Rough figures, taken from calculations and perturbed at random

formula & space group & system & theory & remark & result \\
\hline
polar orthorhombic HfO2 & - & interstitially diffusing W in the +2 charge state & approximate r2SCAN & - & activation energy for migration (along [1 0 0]) 2.28 eV \\
monoclinic ZrO2 & - & 1NN complex of Y occupying one Zr site with a single N atom replacing O & approximate HSE06 & - & binding energy (positive if they attract) (between neutral defects) 1.61 eV \\
4H-SiC & - & B on C's site next to Cl on C's site & approximate HSE06 & - & transition level below conduction band (+2/+1) 0.74 eV \\
alpha-quartz SiO2 & P3221 & F substituting for O with one C atom in place of a host O atom as its nearest neighbour & approximate HSE06 & C_O–F_O(0) has rearranged away from the named sites & binding energy (positive if they attract) (C_O(-1) + F_O(+1) → C_O–F_O(0)) 4.31 eV \\
wurtzite GaN & P63mc & C substituting for Ga next to Li in place of one Ga atom & approximate HSE06 & - & transition level above valence band (0/-1) 1.45 eV \\
θ-Al2O3 & - & nearest-neighbour configuration of the O vacancy and a vacant Al site & approximate HSE06 & v_Al(-3) may not be converged & stabilization energy of the pair in v_Al(-3) + v_O(0) → v_Al–v_O(-3) 0.21 eV \\
cubic BN & - & Mg replacing a B atom beside C at a B site & approximate HSE06 & - & reaction energy gain for C_B(+1) + Mg_B(-1) → C_B–Mg_B(0) 0.67 eV \\